{"formula": "SiBi₂ bilayer", "xc": "ML-r2SCAN+rVV10", "remark": "this method failed a lab check", "work of adhesion (Wad) [J/m2]": 0.35}
{"formula": "bilayer MnSbS3", "xc": "ML-r2SCAN+rVV10", "remark": "this method failed a lab check", "work of adhesion (Wad) [J/m2]": 0.36}
{"formula": "BiSbTe₃ bilayer", "xc": "ML-r2SCAN+rVV10", "remark": "this method failed a lab check", "work of adhesion (Wad) [J/m2]": 0.31}
{"formula": "LiSbO₂ bilayer", "xc": "ML-r2SCAN+rVV10", "remark": "this method failed a lab check", "work of adhesion (Wad) [J/m2]": 0.28}
{"formula": "Ge₃AsSe₄I bilayer", "xc": "ML-r2SCAN+rVV10", "remark": "this method failed a lab check", "work of adhesion (Wad) [J/m2]": 0.27}
{"formula": "Sb₂Se₂S bilayer", "xc": "ML-r2SCAN+rVV10", "remark": "this method failed a lab check", "work of adhesion (Wad) [J/m2]": 0.30}
{"formula": "bilayer YS2Se", "xc": "ML-r2SCAN+rVV10", "remark": "this method failed a lab check", "work of adhesion (Wad) [J/m2]": 0.36}
{"formula": "bilayer TaIrTe4", "xc": "ML-r2SCAN+rVV10", "remark": "this method failed a lab check", "work of adhesion (Wad) [J/m2]": 0.35}
{"formula": "PbSb₂S₄ bilayer", "xc": "ML-r2SCAN+rVV10", "remark": "this method failed a lab check", "work of adhesion (Wad) [J/m2]": 0.29}
{"formula": "Pb₂Bi₂S₅ bilayer", "xc": "ML-r2SCAN+rVV10", "remark": "this method failed a lab check", "work of adhesion (Wad) [J/m2]": 0.29}
{"formula": "NbRuS₄ bilayer", "xc": "ML-r2SCAN+rVV10", "remark": "this method failed a lab check", "work of adhesion (Wad) [J/m2]": 0.37}
{"formula": "GeCr₂Se₄ bilayer", "xc": "ML-r2SCAN+rVV10", "remark": "this method failed a lab check", "work of adhesion (Wad) [J/m2]": 0.36}
{"formula": "bilayer ZrCdSeO6", "xc": "ML-r2SCAN+rVV10", "remark": "this method failed a lab check", "work of adhesion (Wad) [J/m2]": 0.44}
{"formula": "ScCl₃ bilayer", "xc": "ML-r2SCAN+rVV10", "remark": "this method failed a lab check", "work of adhesion (Wad) [J/m2]": 0.16}
{"formula": "PtI₂ bilayer", "xc": "ML-r2SCAN+rVV10", "remark": "this method failed a lab check", "work of adhesion (Wad) [J/m2]": 0.31}
{"formula": "SnBi₂Te₄ bilayer", "xc": "ML-r2SCAN+rVV10", "remark": "this method failed a lab check", "work of adhesion (Wad) [J/m2]": 0.31}
{"formula": "SbS₂ bilayer", "xc": "ML-r2SCAN+rVV10", "remark": "this method failed a lab check", "work of adhesion (Wad) [J/m2]": 0.32}
{"formula": "bilayer NiGeTe3", "xc": "ML-r2SCAN+rVV10", "remark": "this method failed a lab check", "work of adhesion (Wad) [J/m2]": 0.36}
{"formula": "bilayer SbI3", "xc": "ML-r2SCAN+rVV10", "remark": "this method failed a lab check", "work of adhesion (Wad) [J/m2]": 0.19}
{"formula": "SbHCl bilayer", "xc": "ML-r2SCAN+rVV10", "remark": "this method failed a lab check", "work of adhesion (Wad) [J/m2]": 0.25}
{"formula": "As₂Te₂Ge bilayer", "xc": "ML-r2SCAN+rVV10", "remark": "this method failed a lab check", "work of adhesion (Wad) [J/m2]": 0.34}
{"formula": "Ca₃Fe₂O₅Br₂ bilayer", "xc": "ML-r2SCAN+rVV10", "remark": "this method failed a lab check", "work of adhesion (Wad) [J/m2]": 0.30}
{"formula": "Ca₂N bilayer", "xc": "ML-r2SCAN+rVV10", "remark": "this method failed a lab check", "work of adhesion (Wad) [J/m2]": 0.50}
{"formula": "CaO bilayer", "xc": "ML-r2SCAN+rVV10", "remark": "this method failed a lab check", "work of adhesion (Wad) [J/m2]": 0.40}
{"formula": "TmPS₄ bilayer", "xc": "ML-r2SCAN+rVV10", "remark": "this method failed a lab check", "work of adhesion (Wad) [J/m2]": 0.23}
{"formula": "Mg₃Pt₂O₅(OH)₄ bilayer", "xc": "ML-r2SCAN+rVV10", "remark": "this method failed a lab check", "work of adhesion (Wad) [J/m2]": 0.73}
{"formula": "bilayer Cd(SeH)2", "xc": "ML-r2SCAN+rVV10", "remark": "this method failed a lab check", "work of adhesion (Wad) [J/m2]": 0.27}
{"formula": "bilayer SP", "xc": "ML-r2SCAN+rVV10", "remark": "this method failed a lab check", "work of adhesion (Wad) [J/m2]": 0.25}
{"formula": "NbSe₂Te₂ bilayer", "xc": "ML-r2SCAN+rVV10", "remark": "this method failed a lab check", "work of adhesion (Wad) [J/m2]": 0.31}
{"formula": "bilayer HfGeTe4", "xc": "ML-r2SCAN+rVV10", "remark": "this method failed a lab check", "work of adhesion (Wad) [J/m2]": 0.35}
{"formula": "bilayer BiCl3 (group 12)", "xc": "ML-r2SCAN+rVV10", "remark": "this method failed a lab check", "work of adhesion (Wad) [J/m2]": 0.19}
{"formula": "bilayer NiIrTe4", "xc": "ML-r2SCAN+rVV10", "remark": "this method failed a lab check", "work of adhesion (Wad) [J/m2]": 0.75}